# Predictions of a model fitted to DFT for known or invented materials

Task: estimate the ML-HSE06 + SOC result for Zn0.4375Cd0.5625Se/MgS on Zn0.5Mg0.5S(001) (remark: this method failed a lab check).
Answer: valence band lineup (Zn0.4375Cd0.5625Se measured from MgS) 1.8 eV

Q: What does ML-HSE06 + SOC give for the Al0.6875Ga0.3125As0.5625P0.4375/AlP heterojunction on In0.125Ga0.875As(001) (remark: this method failed a lab check)?
A: The valence band lineup (Al0.6875Ga0.3125As0.5625P0.4375 measured from AlP) is 0.4 eV.

Q: What does ML-HSE06 + SOC give for the InGaAs (In content 31.25%)/In0.4375Ga0.5625As0.875P0.125 heterojunction on GaAs(110) (remark: this method failed a lab check)?
A: The valence band lineup (In0.3125Ga0.6875As measured from In0.4375Ga0.5625As0.875P0.125) is 0.0 eV.

Task: estimate the ML-HSE06 + SOC result for the In0.75Al0.25As0.875Sb0.125/AlGaSb (Al content 6.25%) heterojunction on InP0.875Sb0.125(001) (remark: this method failed a lab check).
Answer: valence band lineup (In0.75Al0.25As0.875Sb0.125 measured from Al0.0625Ga0.9375Sb) -0.7 eV

Q: What does ML-HSE06 + SOC give for the CdSeTe (Te content 18.75%)/MgSTe (Te content 68.75%) heterojunction on Cd0.875Mg0.125Se(110) (remark: this method failed a lab check)?
A: The valence band lineup (CdSe0.8125Te0.1875 measured from MgS0.3125Te0.6875) is 0.2 eV.

Task: estimate the ML-HSE06 + SOC result for the InAsP (P content 87.5%)/AlAsSb (Sb content 87.5%) heterojunction on InAs(001) (remark: this method failed a lab check).
Answer: valence band lineup (InAs0.125P0.875 measured from AlAs0.125Sb0.875) -0.4 eV

Task: estimate the ML-HSE06 + SOC result for Si0.1875Ge0.8125/Si0.125Ge0.875 on Si(001) (remark: this method failed a lab check).
Answer: valence band lineup (Si0.1875Ge0.8125 measured from Si0.125Ge0.875) -0.1 eV

Task: estimate the ML-HSE06 + SOC result for the AlGaAs (Al content 75%)/GaAs heterojunction on GaAs(110) (remark: this method failed a lab check).
Answer: valence band lineup (Al0.75Ga0.25As measured from GaAs) -0.4 eV

Task: estimate the ML-HSE06 + SOC result for the InGaP (In content 18.75%)/GaAs heterojunction on InP(001) (remark: this method failed a lab check).
Answer: valence band lineup (In0.1875Ga0.8125P measured from GaAs) -0.3 eV

Task: estimate the ML-HSE06 + SOC result for the InGaAs (In content 43.75%)/In0.5Al0.5As0.4375P0.5625 heterojunction on In0.375Al0.625As(001) (remark: this method failed a lab check).
Answer: valence band lineup (In0.4375Ga0.5625As measured from In0.5Al0.5As0.4375P0.5625) 0.5 eV

Task: estimate the ML-HSE06 + SOC result for the InN/InAlN (In content 18.75%) heterojunction on GaN(10−10) (remark: this method failed a lab check).
Answer: valence band lineup (InN measured from In0.1875Al0.8125N) 1.0 eV

Task: estimate the ML-HSE06 + SOC result for the GaPSb (Sb content 68.75%)/Al0.3125Ga0.6875As0.625P0.375 heterojunction on In0.5Ga0.5As(110) (remark: this method failed a lab check).
Answer: valence band lineup (GaP0.3125Sb0.6875 measured from Al0.3125Ga0.6875As0.625P0.375) 0.6 eV

Task: estimate the ML-HSE06 + SOC result for the GaAsSb (Sb content 12.5%)/In0.1875Al0.125Ga0.6875As heterojunction on InP(001) (remark: this method failed a lab check).
Answer: valence band lineup (GaAs0.875Sb0.125 measured from In0.1875Al0.125Ga0.6875As) 0.2 eV

Task: estimate the ML-HSE06 + SOC result for the In0.4375Ga0.5625As0.875P0.125/In0.25Al0.375Ga0.375As heterojunction on GaAs(001) (remark: this method failed a lab check).
Answer: valence band lineup (In0.4375Ga0.5625As0.875P0.125 measured from In0.25Al0.375Ga0.375As) 0.2 eV

Q: What does ML-HSE06 + SOC give for the InGaSb (In content 25%)/Hg0.125Cd0.6875Mg0.1875Se heterojunction on InAs(001) (remark: this method failed a lab check)?
A: The valence band lineup (In0.25Ga0.75Sb measured from Hg0.125Cd0.6875Mg0.1875Se) is 1.5 eV.

Q: What does ML-HSE06 + SOC give for the Cd0.25Mg0.75Se0.6875Te0.3125/HgMgSe (Hg content 25%) heterojunction on InP(001) (remark: this method failed a lab check)?
A: The valence band lineup (Cd0.25Mg0.75Se0.6875Te0.3125 measured from Hg0.25Mg0.75Se) is 0.5 eV.